Learned estimates of DFT results for known or invented materials (not simulated directly):

ML-r2SCAN with HSE06's shift run on amorphous BSrON (35.5 at.% B, 9.4 at.% Sr, 39.6 at.% O and 15.4 at.% N) (remark: a learned potential made the glass; this method failed a lab check) finished: predicted Tauc band gap = 5.2 eV
ML-DFT (r2SCAN) run on Mg2BeSi3 in C2, #5 finished: elastic shear modulus = 40 GPa
an ML model of a learned potential run on amorphous lanthanum silicon zirconium oxide (La0.65Si0.31Zr0.04O1.675) finished: specific mass = 5.3 g/cm³
ML-DFT (r2SCAN) run on vanadium in aluminum at 450 K finished: GB segregation free energy = -0.2 eV
ML-r2SCAN+rVV10 with HSE06 band edges run on AlInN2 (010) [Pmc21] [wurtzite (10-10)] contacted by HfB2 (0001) [P6/mmm] (remark: this method failed a lab check) finished: n-type Schottky barrier = 0.4 eV
ML-r2SCAN+rVV10 run on ScN (100) [Fm-3m]/CaO (100) [Fm-3m] stack (remark: this method failed a lab check) finished: W_sep = 0.7 J m-2
ML-hybrid DFT (HSE06) run on Rb4Mg3H10 in Cmce, Ba on Rb's site (remark: further charges may be stable) finished: ε(0/+) − Ev = 4.1 eV
ML-DFT (r2SCAN) run on ordered RuTe1.5S0.5(100) slab in P21, #4 finished: VBM depth below vacuum = 4.9 eV
ML-DFT-PBEsol run on Sr2LaCu6(10-10) slab in P6/mmm, #191 finished: work function = 3.2 eV
an ML model of a learned potential run on amorphous aluminum silicon strontium oxide (Al0.57Si0.26Sr0.17O1.545) finished: specific mass = 3.0 g/cm³
ML-r2SCAN+rVV10 run on Rb2SnS3(20-1) slab in C2/m, #12 finished: γ_surf = 0.3 J m-2
ML-DFT (r2SCAN) run on NaZn2AgH2SeO in R-3, #148 (remark: without LO-TO splitting) finished: ω_max(Γ) = 2494 1/cm